These notes report only estimates from a machine-learned model of what the named methods would give, not calculations or measurements. Some random noise has been added.

In the case of Au(111) on rock salt-type BaO(001) with an amount of B equivalent to 0.60 ML where the two meet (remark: this method failed a lab check: a work of adhesion's change between two substrates), the work of separation from ML-predicted r2SCAN+rVV10 is 2.3 J/m2.
What does ML-predicted r2SCAN+rVV10 give for the film-substrate work of separation (including relaxation, with the impurity remaining on the surface where it is more stable) of an interface holding 3.4 O atoms per square nanometre between Sc(0001) and B-ended HfB2(0001) (aluminium diboride structure) (remark: this method has passed no lab check, and failed one on pairs that react)? about 7.51 J/m².
For reference, the ML-predicted r2SCAN relaxed work of adhesion for an overlayer of Ag(001) on tungsten carbide-type TaN(10-10) with 1.3e15 Cl atoms per square centimetre at the buried interface (remark: not checked against measurements) is 1.26 J/m2.
For the relaxed work of adhesion of Y(0001) in contact with Mo-ended Mo2B(001) (CuAl2 structure) across an interface containing 10.9 atoms of O per square nanometre (remark: this method has passed no lab check, and failed one on pairs that react), ML-predicted r2SCAN+rVV10 yields 1.46 J/m².
For the interface between TiN(001) and rhombohedral trifluoride-type AlF3(01-12) containing 0.10 ML of Ti (remark: this method failed a lab check: a work of adhesion's change between two substrates), the ML-predicted r2SCAN+rVV10 interfacial work of separation (both surfaces relaxed, impurity retained by the one that binds it more strongly) is 0.8 J/m2.
Checked the ML-predicted r2SCAN+rVV10 relaxed work of separation (cost per unit area of detaching the film, with the impurity on the more favourable face) for an overlayer of Rh(111) on ZrO2(-111) (baddeleyite structure) with an amount of S equivalent to 0.80 ML at the buried interface (remark: this method failed a lab check: a work of adhesion's change between two substrates) and got 0.4 J/m².
